Estimates, from a fitted model

# ML-estimated Debye temperature θ_D [kelvins]; ML-estimated mean atomic volume [Å³]; ML-estimated formation enthalpy per atom [eV/atom]
Ca2La2O5: 412 15.59 -3.51
LaZrO3: 435 13.77 -3.65
Sc0.9Gd0.1Pd2: 277 16.74 -0.87
K0.95Ni0.744Cu1.116Se2: 194 21.7 -0.63
Fe2Sb: 257 15.37 0.02
Sc3Al18Co2 [Fd-3m]: 535 16.34 -0.38
Ce0.08Ta0.92Co: 326 14.51 -0.25
Sr2Ni3As2O2: 276 16.30 -1.35
BiCu2: 220 17.13 0.07
Y4In2Pb4O13: 305 15.37 -2.46
BaZr4As12 [Im-3]: 316 21.2 -0.84
Ce(PbCo)2: 201 21.0 -0.23
Fe0.83Co3.17: 431 11.39 -0.04
P4Se: 240 22.5 -0.10
LiAl0.65Zn0.35: 477 15.85 -0.20
Ta4N4.95P0.05: 482 11.05 -1.22